formula & method & remark & valence band offset E_v(first layer) − E_v(second layer) [eV] \\
\hline
CdTe/Zn0.4375Cd0.0625Mg0.5Te heterojunction, strained to CdTe (001) & ML-HSE06 with spin–orbit coupling & this method failed a lab check & 0.22 \\
Al0.8125Ga0.1875As0.5625P0.4375/InP heterojunction, strained to GaAs (001) & ML-HSE06 with spin–orbit coupling & this method failed a lab check & -0.28 \\
Ge/Ge0.28125Si0.71875 heterojunction, strained to Si0.03125Ge0.96875 (110) & ML-HSE06 with spin–orbit coupling & this method failed a lab check & 0.44 \\
In0.75Al0.25P/Zn0.25Cd0.1875Mg0.5625Se on GaAs0.6875Sb0.3125(001) & ML-HSE06 with spin–orbit coupling & this method failed a lab check & 0.76 \\
In0.5625Ga0.4375As/InP on GaAs0.3125P0.6875(001) & ML-HSE06 with spin–orbit coupling & this method failed a lab check & 0.53 \\
In0.8125Ga0.1875As/In0.25Al0.75Sb on InAs(001) & ML-HSE06 with spin–orbit coupling & this method failed a lab check & -0.36 \\
Ga0.5In0.5P/Ga0.25In0.75As heterojunction, strained to GaSb (001) & ML-HSE06 with spin–orbit coupling & this method failed a lab check & -0.12 \\
Cd0.3125Hg0.6875Te/MgTe heterojunction, strained to CdTe (110) & ML-HSE06 with spin–orbit coupling & this method failed a lab check & 1.00 \\
In0.4375Al0.5Ga0.0625P/Al0.6875Ga0.3125P0.8125Sb0.1875 heterojunction, strained to Ge (001) & ML-HSE06 with spin–orbit coupling & this method failed a lab check & -0.46 \\
In0.4375Ga0.5625As0.9375Sb0.0625/In0.8125Al0.1875P on In0.81Al0.19As(001) & ML-HSE06 with spin–orbit coupling & this method failed a lab check & 0.51 \\
Ga0.5625Al0.4375As/GaP0.5625As0.4375 heterojunction, strained to GaAs (001) & ML-HSE06 with spin–orbit coupling & this method failed a lab check & -0.10 \\
ZnTe0.3125S0.6875/In0.375Al0.0625Ga0.5625P heterojunction, strained to GaAs (001) & ML-HSE06 with spin–orbit coupling & this method failed a lab check & -0.04 \\
Ga0.125Al0.875N/Mg0.375Cd0.125Zn0.5O heterojunction, strained to AlN (0001) & ML-HSE06 with spin–orbit coupling & this method failed a lab check & -0.55 \\
Mg0.8125Zn0.1875S/In0.125Ga0.875As0.3125Sb0.6875 heterojunction, strained to GaAs (110) & ML-HSE06 with spin–orbit coupling & this method failed a lab check & -2.49 \\
Al0.125Ga0.875As0.0625Sb0.9375/In0.625Al0.375As0.5625Sb0.4375 heterojunction, strained to GaSb (001) & ML-HSE06 with spin–orbit coupling & this method failed a lab check & 0.36 \\
Ga0.25Al0.75As/In0.0625Ga0.9375As0.875Sb0.125 heterojunction, strained to Ge0.9Sn0.1 (001) & ML-HSE06 with spin–orbit coupling & this method failed a lab check & -0.54 \\
Cd0.4375Mg0.5625S0.25Se0.75/In0.75Ga0.25As0.1875P0.8125 on GaAs(001) & ML-HSE06 with spin–orbit coupling & this method failed a lab check & -1.04 \\
Ga0.4375In0.5625As/AlP0.375As0.625 heterojunction, strained to InP (001) & ML-HSE06 with spin–orbit coupling & this method failed a lab check & 0.47 \\
In0.375Ga0.625As0.3125P0.6875/Zn0.75Mg0.25S0.5625Se0.4375 heterojunction, strained to InAs0.9375P0.0625 (001) & ML-HSE06 with spin–orbit coupling & this method failed a lab check & 0.92 \\
CdSe0.125S0.875/In0.875Al0.125As0.875Sb0.125 heterojunction, strained to GaAs0.25Sb0.75 (110) & ML-HSE06 with spin–orbit coupling & this method failed a lab check & -1.44 \\
AlAs/In0.0625Al0.75Ga0.1875As0.8125P0.1875 heterojunction, strained to Hg0.625Cd0.375Se (001) & ML-HSE06 with spin–orbit coupling & this method failed a lab check & -0.09 \\
Al0.125In0.875As/In0.8125Al0.1875As0.75Sb0.25 heterojunction, strained to GaAs (001) & ML-HSE06 with spin–orbit coupling & this method failed a lab check & -0.34 \\
Bi/MgSe0.5S0.5 heterojunction, strained to Si (110) & ML-HSE06 with spin–orbit coupling & this method failed a lab check & 2.54 \\
Cd0.9375Zn0.0625Te/Hg0.5Mg0.5Se0.125Te0.875 heterojunction, strained to CdTe (001) & ML-HSE06 with spin–orbit coupling & this method failed a lab check & 0.08 \\